The following values are all machine-learning estimates of the named functional's results, rather than calculations or measurements. Some random noise has been added.

If you need the segregation energy (negative when the best interface site is more stable than a site inside the semiconductor) for one Bi atom in place of a host Si atom where Ir2Si meets Si(110) (remark: an idealized interface), surrogate r2SCAN gives -0.9 eV.
The surrogate r2SCAN value of the work of separation after relaxation for the Ta(110)/BaO-ended BaTiO3(001) (cubic perovskite structure) boundary decorated with 1.1e15 N atoms per square centimetre (remark: not checked against measurements) is 0.91 J/m2.
This section concerns Cu(001) on Sr-ended cubic perovskite-type SrMoO3(001) with 1.0e15 N atoms per square centimetre between them (remark: this method has passed no lab check, and failed one on pairs that react), whose relaxed separation work (lower of the values for leaving the impurity on the film or on the substrate) in surrogate r2SCAN+rVV10 is 0.3 J/m2.
Surrogate HSE06 | GaP (F-43m) with an extra Ru atom between lattice sites sitting right next to Br on the P sublattice | neutral complex binding energy | 0.8 eV
If surrogate HSE06 is used for the Ag_i defect taken up by a vacancy on the Si sublattice in β-Si3N4, the resulting pair binding energy (energy of the isolated neutral defects minus that of the neutral pair) is 6.4 eV.
Here the relaxed work of separation (impurity left on the energetically preferred surface) for the CuAu(101)/TiSi2(010) (C49 structure) stack with B at 9.6 atoms per nm² between the layers (remark: not checked against measurements) is given by surrogate r2SCAN as about 1.63 J/m².
Going by surrogate HSE06, the binding energy for the Ti_i defect next to a single C interstitial in rhombohedral LaAlO3 (remark: all defects neutral) should be 4.6 eV.
